Estimates, from a fitted model

For each compound: ML-estimated lattice parameter a [Å]; ML-estimated formation enthalpy [eV/at.]; ML-estimated bulk modulus [GPa]
Bi₀.₀₅Sb₁.₉₅Te₃ (R3̄m): 4.254 -0.12 36.4
Zr(MoSe₄)₂ (P2₁3): 10.02 -0.61 26.8
MgMnSn intermetallic (P4/nmm): 4.454 -0.21 47.0
cerium beryllium antimonide (Ce₆Be₂₃Sb) (Fm3̄m): 9.17 -0.24 92
cadmium cobalt carbide (CdCo₃C) (Pm3̄m): 3.761 0.09 183
tantalum zinc nickel oxide (Ta₂Zn₃.₉₅Ni₀.₀₅O₉) (P3̄c1): 5.346 -2.4 160
Ru7Ge0.08Si2.92 (P63mc): 7.33 -0.35 261
cadmium copper gallium nitride (Cd₃Cu₀.₇Ga₀.₃N₀.₉₁) (Pm3̄m): 5.921 0.07 86
P₀.₂Sb₀.₈ (R3̄m): 4.340 -0.01 42.0
lanthanum selenide (La₀.₅₅Se₀.₄₅) (Fm3̄m): 7.65 -2.0 67
Ba₃Y₂H₂O₅ (I4/mmm): 4.256 -2.8 78
potassium silver selenide (KAg₅Se₃) (P4₂/mnm): 11.88 -0.37 43.0
Er₂Al₆Si₄Pt (R3̄m): 4.088 -0.57 96
Sr₂EuPO₆ (Fm3̄m): 8.21 -3.3 127
Y₃Ge₆N₁₁ (P4bm): 8.71 -0.75 142
yttrium europium palladium sulfide (Y₀.₆Eu₀.₄Pd₃S₄) (Pm3̄n): 7.24 -1.0 111
molybdenum aluminum carbide (Mo₂Al₂C) (P6₃/mmc): 3.452 -0.29 171
K1.8Mn0.2Ni0.97F6 (Fd-3m): 9.16 -2.4 23.5
magnesium cadmium oxide (Mg₀.₉₇Cd₀.₀₃O) (Fm3̄m): 4.164 -3.1 159
Al₀.₄₆₈Ge₀.₅₆Ir₀.₀₂₉₇Ni₂.₉₄₂₃ (Pm3̄m): 3.707 -0.36 183
K2PdBr6 (Fm-3m): 10.07 -1.1 16.1
SrFe6Ge6 (P6/mmm): 5.289 -0.22 128
In0.08Ga0.92S (P63/mmc): 3.815 -1.0 32.9
La0.75Y0.25 (P63/mmc): 4.307 -0.05 30.3
Ba2.77Dy1.23P3 (I-43d): 9.30 -1.4 46.8
calcium yttrium gallium sulfide (CaY₃GaS₇) (P6₃): 9.87 -2.1 70
Nd₂OSb (P4/nmm): 5.078 -2.3 79
SrSc2Gd3 (P6/mmm): 4.776 -0.05 33.3
YBiS₂O (P4/nmm): 3.958 -1.8 72
KCBr₃ (R3m): 8.89 -0.76 9.5
Eu3MoBr3O6 (P63/m): 8.35 -2.7 72
VSbRh (F4̄3m): 6.155 -0.40 134